| Compound | Space group | Method | Result |
|---|---|---|---|
| BiAlO3 | Pmc21 | ML-r²SCAN | optical dielectric constant calculated with r2SCAN 5.1 |
| RbBrF4 (rubidium tetrafluoridobromate(III)) | I4/mcm | ML-HSE06 | high-frequency dielectric constant ε∞ 2.2 |
| La2TeS2 | Fdd2 | ML-r²SCAN | optical dielectric constant calculated with r2SCAN 7.1 |
| CsSbF8 | Cmcm | ML-r²SCAN | optical dielectric constant calculated with r2SCAN 2.0 |
| MgSnAsP | Cc | ML-r²SCAN | high-frequency dielectric constant ε∞ 9 |
| AcHfSbO6 | P21/c | ML-PBE0 | high-frequency dielectric constant ε∞ 3.6 |
| Mg2GaGeSiN5 | C222 | ML-r²SCAN | optical dielectric constant calculated with r2SCAN 4.7 |
| titanite (calcium titanosilicate) | C2/c | ML-HSE06 | high-frequency dielectric constant ε∞ 3.8 |
| Fr3Hg2Cl7 | I4/mmm | ML-HSE06 | high-frequency dielectric constant ε∞ 3.4 |
| CaAlZrO4F | C2/c | ML-HSE06 | high-frequency dielectric constant ε∞ 3.2 |
| MgTa2Ti2O9 | Ia-3 | ML-r2SCAN+U and HSE06 | high-frequency dielectric constant ε∞ 5.1 |
| Pr2Be2GeO7 | R3 | ML-HSE06 | high-frequency dielectric constant ε∞ 3.6 |
| C5H11NNiO7S | P21 | ML-r²SCAN | high-frequency dielectric constant ε∞ 2.6 |
| HgCd2BeTe4 | I-4 | ML-r2SCAN and r2SCAN+rVV10 | high-frequency dielectric constant ε∞ 8 |
| C13H22SSi2 | P-1 | ML-HSE06 | high-frequency dielectric constant ε∞ 2.7 |
| H9C12O4 | Pccn | ML-r²SCAN | optical dielectric constant calculated with r2SCAN 3.1 |
| Mn2HF3 | Cmcm | ML-r2SCAN+U and HSE06 | high-frequency dielectric constant ε∞ 2.5 |
| FrCs4Rb3Sn4Te12 | P-1 | ML-r2SCAN and r2SCAN+rVV10 | high-frequency dielectric constant ε∞ 5.1 |
| elpasolite Cs2NaSmCl6 | - | ML-HSE06 | high-frequency dielectric constant ε∞ 2.7 |
| GaO(IO3) | Pca21 | ML-r²SCAN | optical dielectric constant calculated with r2SCAN 4.2 |
| AlTaWO7 | P21 | ML-r²SCAN | optical dielectric constant calculated with r2SCAN 4.6 |
| HfTh2Te4Mo2O24 | P-1 | ML-r²SCAN | optical dielectric constant calculated with r2SCAN 4.1 |
| Ca2Y2O5 | P21/m | ML-r²SCAN | high-frequency dielectric constant ε∞ 3.6 |
| LaAgSnTe3 | P21/m | ML-r2SCAN and r2SCAN+rVV10 | high-frequency dielectric constant ε∞ 13 |